At the ML model of a learned potential level, amorphous La57Sb43 oxynitride with 34% N shows a density of 5.60 g/cm³. At the ML model of a dielectric-dependent hybrid with spin–orbit coupling level, PbTiO3/Ba0.5Ca0.5HfO3 on Sr0.5Pb0.5Zr0.25Sn0.75O3(001) (remark: this method failed a lab check) shows a hole barrier from the first layer into the second of 1.47 eV. At the ML-r2SCAN+D4 level, Mn5Fe2S8 (P2) shows a shear modulus of 17.0 GPa. According to ML-DFT-r2SCAN, ScCu on 3C-SiC(110) has an interface energy of 1.07 J/m². According to ML-DFT-r2SCAN, PtSr₂Si₂ (C2/m, No. 12) has a shear modulus of 31.4 GPa. At the ML-DFT-r2SCAN level, a neutral Cu vacancy in SnBeCu₂O₄ (I4̄2m, No. 121) (Cu-rich chemical potentials) shows a formation energy of -0.15 eV. According to an ML model of a dielectric-dependent hybrid with spin–orbit coupling, the BaₓCa₁₋ₓSnO₃ (x = 0.5)/BaSnO₃ interface on a (001) Ba₀.₅Pb₀.₅SnO₃ substrate (remark: this method failed a lab check) has an electron barrier from the first layer into the second of -0.50 eV. According to ML-DFT-r2SCAN, Ni₃Al (Pnma, No. 62) has a plasma frequency of 3.40 eV. At the ML-r2SCAN+rVV10 level, TiTe₂/1L-PtS₂ shows a unrelaxed work of separation of 0.27 J/m². According to ML-r2SCAN with HSE06 band edges, a C atom occupying an O lattice site in monoclinic Y₄Al₂O₉ (remark: further charges may be stable) has a transition level above valence band (0/-1) of 3.39 eV. At the ML-DFT-r2SCAN level, Rh₅VTi₆ (Cmmm, No. 65) shows a plasma frequency of 3.45 eV. At the ML-DFT-r2SCAN level, MoBiO₄Cl (C2/m, No. 12) shows a mean linear thermal expansion at 300 K of 13.3 ppm/K. At the ML-DFT-HSE06 level, Sb on S's site in B2SeS (P3m1) (remark: further charges may be stable) shows a transition level above valence band (0/-1) of 0.89 eV. At the ML-HSE06+D3 level, YLa₃Sb₄Te₄ (Cm, No. 8) shows a formation energy of -1.39 eV/atom. At the ML-r2SCAN+rVV10 level, C₁₄H₃₀N₈O₄Pt (P1̄, No. 2) shows an electron effective mass of 7.1 m_e. At the ML-DFT-r2SCAN level, Zn-doped Ag at 700 K shows a free energy of segregation to grain boundaries of -0.14 eV. At the ML-DFT-r2SCAN level, amorphous Si61Al36Ti3 oxide (remark: a learned potential made the glass) shows an estimated gap with tail states of 3.58 eV. According to ML-r2SCAN+rVV10 with HSE06 band edges, Fd-3m MgRh2O4(100) on Fm-3m CrN(100) has a valence offset (film less substrate) of -0.55 eV. At the ML-DFT-r2SCAN level, the (101) face of Pd₃RuLa (I4mm, No. 107) shows a surface energy of 1.47 J/m2. At the ML-DFT-r2SCAN level, the (0001) face of BaGeTe₂ (R3̄m, No. 166) shows a surface energy of 0.20 J/m2. According to an ML model of the study of a defect (r2SCAN, against HSE06's band edges), a Cd atom occupying a Ga lattice site in GaIn₃P₄ (P4̄3m, No. 215) (remark: further charges may be stable) has a defect's formation energy in mid-gap, under the growth that favours it of 0.24 eV. At the ML-r2SCAN+rVV10 level, CuBaSiSe (R3m, No. 160) shows a plasma frequency of 3.19 eV. At the ML-r2SCAN+rVV10 with HSE06 band edges level, a Pc Ag₂ZnSiO₄(010)/R3̄m NiCl₂(0001) junction shows a valence offset (film less substrate) of 1.59 eV. At the ML model of a dielectric-dependent hybrid with spin–orbit coupling level, the β-(AlₓGa₁₋ₓ)₂O₃ (x = 0.375)/β-Al₀.₂₅In₀.₂₅Ga₁.₅O₃ interface on a (2̄01) β-Al₁.₅Ga₀.₅O₃ substrate (remark: this method failed a lab check) shows an electron barrier from the first layer into the second of -0.61 eV. At the ML-r2SCAN+D3 level, a-GaSeS (atomic ratio Ga:Se:S = 16:30:54) (remark: a learned potential made the glass) shows a formation energy of -0.18 eV/atom. According to ML-r2SCAN+rVV10, PaSc₂Fr₂Te₆ (C2/m, No. 12) has an electron effective mass of 1.50 m_e. According to ML-DFT-r2SCAN, a-Mg–Si–O–N (37.2 at.% Mg, 15.2 at.% Si, 7.6 at.% O and 40 at.% N) (remark: a learned potential made the glass) has a static dielectric constant of 10.9. At the ML-r2SCAN+rVV10 level, a-Si–B–O–N (21.5 at.% Si, 18.3 at.% B, 39.7 at.% O and 20.5 at.% N) (remark: a learned potential made the glass) shows a Young's modulus of 84 GPa. At the ML model of a dielectric-dependent hybrid with spin–orbit coupling level, the NaNbO₃/LaAlO₃ interface on a (001) CaTiO₃ substrate (remark: this method failed a lab check) shows a hole barrier from the first layer into the second of -0.14 eV. According to ML-DFT-r2SCAN, Nd2ThPt2 (R-3) has a plasma frequency of 2.29 eV. At the ML-DFT-r2SCAN level, NaY8Tl7SnHg7 (Pnnm) shows a resistivity at 300 K of 63 μΩ cm. At the ML-DFT-r2SCAN level, the (12̄1) face of Mg₂CaLi₄Si₂N₆ (P1̄, No. 2) shows a surface energy of 1.15 J/m2.